Estimates, from a fitted model

compound | ML-estimated Young's modulus [gigapascals]
Na2Ge2O5: 77
TaTi9In2CN7: 302